Approximate values from a learned model for materials that may not exist (not calculations).

Calculations on YSc3V2N6 in C2/c with ML-HSE06 hybrid DFT yield a predicted bandgap of 0.90 eV.

With ML-HSE06 hybrid DFT, we obtain for melt-quenched amorphous S62Se34Hf4 (remark: a learned potential made the glass) a predicted E_gap (excl. tail states) of 2.64 eV.

Calculations on the NiAl/AlN(0001) interface with ML-r2SCAN with HSE06 band edges (remark: this method failed a lab check) yield an electron barrier height of 2.72 eV.

With ML-r2SCAN meta-GGA, we obtain for the (111) facet of MnAu7 in Fm-3m an adsorption energy E_ads of O at the r2SCAN level of 1.50 eV.

With ML-r2SCAN on a learned potential's paths, we obtain for Bi migration by the vacancy mechanism in Hf3Bi4C6 in R-3m (path: the easiest) a barrier height for migration of 1.26 eV.

Calculations on melt-quenched amorphous Ta0.73Si0.27O2.09N0.18 with ML-r2SCAN with HSE06's shift (remark: a learned potential made the glass; this method failed a lab check) yield a predicted Eg (Tauc) of 4.30 eV.

With ML-r2SCAN+rVV10, we obtain for LiAlGe5 in C2 a formation energy per atom of -0.09 eV atom⁻¹.

Calculations on the HfN/diamond(100) interface with ML-r2SCAN with HSE06 band edges (remark: this method failed a lab check) yield an electron barrier height of 4.56 eV.